Surrogate-model predictions

rhombohedral B(01-12) on tetragonal AgYTe2(001) was studied in estimated r2SCAN+rVV10, where its ideal work of separation (W_sep) equals 1.7 J m-2.
Within estimated r2SCAN+rVV10, I4/mmm WSi2(001) on Im-3m Nb(111) is found to have an ideal work of separation (W_sep) of 4.8 J m-2.
hexagonal NbSe2(0001) on tetragonal YSi2(001) was studied in estimated r2SCAN+rVV10, where its ideal work of separation (W_sep) equals 0.6 J m-2.
Within estimated r2SCAN+rVV10, orthorhombic GeS(001) on monoclinic ZrS3(001) is found to have an ideal work of separation (W_sep) of 0.2 J m-2.
Within estimated r2SCAN+rVV10, hexagonal Nb3Se4(10-10) on orthorhombic ScAlN2(110) [wurtzite (10-10)] (remark: this method failed a lab check: work of separation) is found to have an ideal work of separation (W_sep) of 1.8 J m-2.
Within estimated r2SCAN+rVV10, cubic Pb(100) on cubic LuIr2(100) is found to have an ideal work of separation (W_sep) of 2.2 J m-2.
Within estimated r2SCAN+rVV10, a film of Ir(111) on litharge-type SnO(001) (remark: this method failed a lab check: a work of adhesion's change between two substrates) is found to have a separation work of 1.9 J m-2.
Within estimated r2SCAN+rVV10, hexagonal WC(10-11) on tetragonal CoSn2(100) is found to have an ideal work of separation (W_sep) of 2.6 J m-2.
cubic Ti3AlC(100) on tetragonal AgIn5Se8(001) was studied in estimated r2SCAN+rVV10 (remark: this method failed a lab check: work of separation), where its ideal work of separation (W_sep) equals 2.7 J m-2.
orthorhombic Pd7Se4(110) on orthorhombic ZrPtGe(001) was studied in estimated r2SCAN+rVV10, where its ideal work of separation (W_sep) equals 2.8 J m-2.
cubic SrPd2(111) on cubic BaO(100) was studied in estimated r2SCAN+rVV10 (remark: this method failed a lab check: work of separation), where its ideal work of separation (W_sep) equals 0.8 J m-2.
Within estimated r2SCAN+rVV10, P3221 CaIr2P2(10-10) on P-62m CaAgAs(10-10) is found to have an ideal work of separation (W_sep) of 1.9 J m-2.
Within estimated r2SCAN+rVV10, Na(110) on W5Si3(101) (W5Si3 structure) (remark: this method has passed no lab check, and failed one on pairs that react) is found to have a separation work of 1.5 J m-2.
Within estimated r2SCAN+rVV10, cubic Cu2O(111) on hexagonal AlN(0001)A is found to have an ideal work of separation (W_sep) of 2.9 J m-2.
cubic PdAs2(110) on cubic YPd3(100) was studied in estimated r2SCAN+rVV10, where its ideal work of separation (W_sep) equals 2.5 J m-2.
Within estimated r2SCAN+rVV10, hexagonal MoS2(0001) on cubic SrZrO3(110) is found to have an ideal work of separation (W_sep) of 0.4 J m-2.
Pmmn Ag3Sn(021) on Pnma TlAgTe(101) was studied in estimated r2SCAN+rVV10 (remark: this method failed a lab check: work of separation), where its ideal work of separation (W_sep) equals 0.9 J m-2.
P63/mmc Be(0001) on P6/mmm YCu5(0001) was studied in estimated r2SCAN+rVV10, where its ideal work of separation (W_sep) equals 3.4 J m-2.
cubic LaNi2(100) on SiO2(100) (I-42d) was studied in estimated r2SCAN+rVV10 (remark: this method failed a lab check: work of separation), where its ideal work of separation (W_sep) equals 2.8 J m-2.
Im-3m Cr(111) on F-43m BeSe(110) was studied in estimated r2SCAN+rVV10 (remark: this method failed a lab check: work of separation), where its ideal work of separation (W_sep) equals 1.2 J m-2.
Na(110) on GeO2(0001) (quartz structure) was studied in estimated r2SCAN+rVV10 (remark: this method failed a lab check: a work of adhesion's change between two substrates), where its separation work equals 0.8 J m-2.
Within estimated r2SCAN+rVV10, Fm-3m Li2S(111) on Fd-3m Ge(111) is found to have an ideal work of separation (W_sep) of 0.5 J m-2.
I41/amd Mo2N(001) on I4/mmm Sr4P2O(110) was studied in estimated r2SCAN+rVV10 (remark: this method failed a lab check: work of separation), where its ideal work of separation (W_sep) equals 0.9 J m-2.
cubic ScF3(100) on orthorhombic SiSe2(110) was studied in estimated r2SCAN+rVV10, where its ideal work of separation (W_sep) equals 0.3 J m-2.